| Formula | Space group | Method | Result |
|---|---|---|---|
| NiGdCsO₃ | Cmcm | ML-r2SCAN meta-GGA | electronic dielectric permittivity ε_el (r2SCAN meta-GGA) 3.98 |
| Sr₆ScYB₆O₁₈ | R3̄ | ML-r2SCAN0 | ε_∞ 2.84 |
| Ni₄SrO₈ | R3̄m | ML-PBEsol+U | ε_∞ 7.38 |
| PbSi₃O₈ | P3₂21 | ML-r2SCAN meta-GGA | electronic dielectric permittivity ε_el (r2SCAN meta-GGA) 2.91 |
| Cu₂Ga₂La₂Se₅O₂ | C222₁ | ML-HSE06 hybrid DFT | ε_∞ 6.76 |
| NiPb₄S₄ | P4̄3m | ML-r2SCAN meta-GGA | ε_∞ 14.3 |
| Ba7Mg8ZnO16 | C2221 | ML-r2SCAN meta-GGA | electronic dielectric permittivity ε_el (r2SCAN meta-GGA) 3.60 |
| Ga₃Te₂S | R3m | ML-HSE06 hybrid DFT | ε_∞ 7.61 |
| Co₂CsFr₃Si₂O₈ | I4̄ | ML-r2SCAN+U and HSE06 | ε_∞ 3.03 |
| ZnMgBaP₂ | Pnma | ML-r2SCAN meta-GGA | ε_∞ 8.8 |
| Mg₁₆TeS₁₅ | I4̄3m | ML-HSE06 hybrid DFT | ε_∞ 3.85 |
| Mg2SiGeTe2O12 | Cm | ML-r2SCAN meta-GGA | ε_∞ 3.60 |
| Co₂NbYSb₂ | P4̄m2 | ML-r2SCAN meta-GGA | ε_∞ 18.8 |
| GaFe₂BiO₆ | R3 | ML-HSE06 hybrid DFT | ε_∞ 5.81 |
| FP₂ | P2₁/c | ML-HSE06+D3 | ε_∞ 5.34 |
| Zr₃Sr₂O₈ | C2/m | ML-r2SCAN meta-GGA | ε_∞ 3.67 |
| Sn₂SrBaN₄ | P3m1 | ML-r2SCAN meta-GGA | electronic dielectric permittivity ε_el (r2SCAN meta-GGA) 6.98 |
| Al5As4P | C2 | ML-r2SCAN and r2SCAN+rVV10 | ε_∞ 8.1 |
| Fr2KBiF6 | Fm-3m | ML-r2SCAN meta-GGA | electronic dielectric permittivity ε_el (r2SCAN meta-GGA) 2.38 |
| YN | Fm-3m | ML-r2SCAN meta-GGA | electronic dielectric permittivity ε_el (r2SCAN meta-GGA) 9.5 |
| Ca₂Ba₂P₂O | I4/mmm | ML-r2SCAN and r2SCAN+rVV10 | ε_∞ 7.08 |
| Cu₂B₂SeS₃ | C2 | ML-HSE06 hybrid DFT | ε_∞ 7.22 |
| FeAgCa₂F₈ | P1̄ | ML-r2SCAN and HSE06 | ε_∞ 2.40 |
| ZnMg₃S₄ | I4̄2m | ML-r2SCAN meta-GGA | ε_∞ 4.14 |